Estimated by a model fitted to DFT

estimated r2SCAN+rVV10 gives the tetragonal VNi₃(001)/rhombohedral AlF₃(01-12) interface (remark: this method failed a lab check: work of separation) an interfacial work of separation of 0.76 J/m².

estimated r2SCAN+rVV10 predicts that the Cu3Au-type HfIr₃(110)/rhombohedral B₁₃C₂(0001) interface has an interfacial work of separation of 4.71 J/m².

estimated r2SCAN+rVV10 predicts that Co(0001) on NiSi₂(110) (remark: this method has passed no lab check, and failed one on pairs that react) has an interfacial work of separation of 4.07 J/m².

estimated r2SCAN+rVV10 predicts that the cubic LaB₆(111)/L12 Ni₃Si(111) interface has an interfacial work of separation of 2.73 J/m².

estimated r2SCAN+rVV10 predicts that the cubic TaIr₃(100)/fcc Cu(111) interface has an interfacial work of separation of 4.32 J/m².

estimated r2SCAN+rVV10 predicts that Pm-3m YZn(111) on Pm-3m MgPd(111) has an interfacial work of separation of 3.21 J/m².

estimated r2SCAN+rVV10 gives the fcc Cu(100)/tetragonal MgAs₄(100) interface (remark: this method failed a lab check: work of separation) an interfacial work of separation of 1.49 J/m².

estimated r2SCAN+rVV10 gives the orthorhombic SrH₂(011)/rhombohedral CuGaO₂(01-12) interface an interfacial work of separation of 1.09 J/m².

estimated r2SCAN+rVV10 predicts that Pmna PdP2O6(010) on F-43m AlSb(110) has an interfacial work of separation of 0.89 J/m².

estimated r2SCAN+rVV10 predicts that the cubic SnTe(100)/β-BeO₂H₂(001) interface has an interfacial work of separation of 0.44 J/m².

estimated r2SCAN+rVV10 predicts that Pt(111) on Mo2N(001) (anti-anatase structure) (remark: this method has passed no lab check, and failed one on pairs that react) has an interfacial work of separation of 3.97 J/m².

estimated r2SCAN+rVV10 gives the hexagonal PdTe(0001)/rhombohedral La₄Ti₃O₁₂(0001) interface (remark: this method failed a lab check: work of separation) an interfacial work of separation of 0.79 J/m².

estimated r2SCAN+rVV10 gives the C49 ZrSi₂(010)/tetragonal YB₄(001) interface an interfacial work of separation of 4.63 J/m².

estimated r2SCAN+rVV10 gives Fd-3m TiW(110) [bcc (110)] on I-43m Pd16S7(110) an interfacial work of separation of 4.38 J/m².

estimated r2SCAN+rVV10 predicts that the hexagonal LaGa₂(10-12)/PbFCl-type NdSF(001) interface (remark: this method failed a lab check: work of separation) has an interfacial work of separation of 1.3 J/m².

estimated r2SCAN+rVV10 predicts that the cubic CoSi(100)/body-centered cubic W(110) interface has an interfacial work of separation of 4.63 J/m².